Predictions of a model fitted to DFT for real and hypothetical materials (not calculations):

We ran ML-DFT-r2SCAN on Pt3Pb on O-terminated diamond(001) and found that its interfacial energy γ is -0.6 J m⁻².

We ran ML-DFT-r2SCAN on YRh5 on Si(001), with segregated P and found that its interfacial energy γ is -2.7 J m⁻².

We ran ML-DFT-r2SCAN on Hf₅Si₃ on a Ga₂AsP(001) substrate and found that its interfacial energy γ is 0.3 J m⁻².

We ran ML-DFT-r2SCAN on CaPb₃ on a 6H-SiC(0001̄) substrate and found that its interfacial energy γ is 1.6 J m⁻².

When Nb3Pt on Ga2AsSb(001) is calculated with ML-DFT-r2SCAN, the interfacial energy γ is 0.7 J m⁻².

We ran ML-DFT-r2SCAN on VRh on a ZnO(0001) substrate and found that its interfacial energy γ is -1.1 J m⁻².

When HfGe₂ on an InAs(100) substrate is calculated with ML-DFT-r2SCAN, the interfacial energy γ is 0.1 J m⁻².

We ran ML-DFT-r2SCAN on Na on an InGaAs₂(110) substrate and found that its interfacial energy γ is -0.9 J m⁻².

We ran ML-DFT-r2SCAN on Sc3In on O-terminated diamond(001) and found that its interfacial energy γ is -6.8 J m⁻².

When Ta5Sb4 on AlP(110) is calculated with ML-DFT-r2SCAN, the interfacial energy γ is 1.2 J m⁻².

We ran ML-DFT-r2SCAN on Ca5Si3 on ZnO(0001) and found that its interfacial energy γ is -2.7 J m⁻².

We ran ML-DFT-r2SCAN on Pt on a Ga₂AsSb(110) substrate and found that its interfacial energy γ is -1.3 J m⁻².

We ran ML-DFT-r2SCAN on Cr₃Si on an AlGaN₂(0001) substrate and found that its interfacial energy γ is 2.2 J m⁻².

When YNi₅ on a β-Ga₂O₃(001) substrate is calculated with ML-DFT-r2SCAN, the interfacial energy γ is -0.6 J m⁻².

We ran ML-DFT-r2SCAN on RhSn on a GaN(0001̄) substrate and found that its interfacial energy γ is 1.7 J m⁻².

We ran ML-DFT-r2SCAN on CoSi2 on ZnO(10-10) and found that its interfacial energy γ is 0.4 J m⁻².

When Ta₂Si on an O-terminated diamond(100) substrate is calculated with ML-DFT-r2SCAN, the interfacial energy γ is -2.6 J m⁻².

We ran ML-DFT-r2SCAN on CuS on a Si(111) substrate and found that its interfacial energy γ is -0.1 J m⁻².

We ran ML-DFT-r2SCAN on ScGa2 on In2AsP(001) and found that its interfacial energy γ is 0.1 J m⁻².

When Cu2Sb on GaN(10-10) is calculated with ML-DFT-r2SCAN, the interfacial energy γ is 1.5 J m⁻².

We ran ML-DFT-r2SCAN on VGe2 on ZnO(0001) and found that its interfacial energy γ is 0.9 J m⁻².

When Ni2Ga3 on Si(110), with segregated Zr is calculated with ML-DFT-r2SCAN, the interfacial energy γ is 0.6 J m⁻².

When TiCr₂ on an In₂AsP(001) substrate is calculated with ML-DFT-r2SCAN, the interfacial energy γ is 0.0 J m⁻².

We ran ML-DFT-r2SCAN on AuZn on a Si(111) substrate and found that its interfacial energy γ is 0.6 J m⁻².

When TiCr₂ on an AlAs(110) substrate is calculated with ML-DFT-r2SCAN, the interfacial energy γ is 0.7 J m⁻².

When TaPd3 on In2AsP(110) is calculated with ML-DFT-r2SCAN, the interfacial energy γ is 0.5 J m⁻².

We ran ML-DFT-r2SCAN on Zr2Ag on Ge(110) and found that its interfacial energy γ is -1.2 J m⁻².

We ran ML-DFT-r2SCAN on TiSe on a Cd₂SeTe(110) substrate and found that its interfacial energy γ is 0.5 J m⁻².

We ran ML-DFT-r2SCAN on Er₃Si₅ on a ZnO(0001̄) substrate and found that its interfacial energy γ is -4.9 J m⁻².

We ran ML-DFT-r2SCAN on AuSb₂ on a BAs(110) substrate and found that its interfacial energy γ is 1.2 J m⁻².

We ran ML-DFT-r2SCAN on RhSn2 on 3C-SiC(001) and found that its interfacial energy γ is 1.5 J m⁻².

When BePd on GaN(10-10) is calculated with ML-DFT-r2SCAN, the interfacial energy γ is 1.0 J m⁻².